Estimated by a model fitted to DFT

estimated HSE06 predicts that the nearest-neighbour configuration of Fe substituting for Hf and the Na_i defect in monoclinic HfO2 has a complex binding energy, Fe_Hf(-1) + Na_i(+1) → Fe_Hf–Na_i(0) of 0.71 eV.
estimated HSE06 gives bismuth on the carbon site next to silicon on the carbon site in 4H-SiC a binding energy of the -1 complex of 0.09 eV.